Estimates, from a fitted model

# ML-estimated thermal conductivity [W/(cm K)]; ML-estimated melting temperature T_m [kelvin]; ML-estimated modulus of elasticity [GPa]
CdSnAsP is 0.0452, 984, 69
CsFeS1.92O0.08 is 0.0201, 1174, 29.1
Tl3SbSe3 is 0.00318, 624, 17.3
Cs7Bi4Br19 is 0.00232, 911, 17.1
Mg3Co2Se4 is 0.0204, 1433, 73
TmAgSnO2 is 0.201, 1409, 88
TlAlTe2 is 0.0061, 1146, 36.2
As0.05Sb0.95 is 0.118, 776, 60
Cr0.19La0.81OBr is 0.0191, 1657, 72
KLu(TeO4)2 is 0.0305, 1481, 104
Ba2S is 0.072, 1460, 23.9
CdF1.94H0.06 is 0.0288, 1247, 81
As4WS12 is 0.0180, 606, 24.6
Ba2Ca2As2O is 0.0110, 1704, 76
SnPdBi is 0.152, 833, 77
Sr3As2O8 is 0.0249, 1853, 104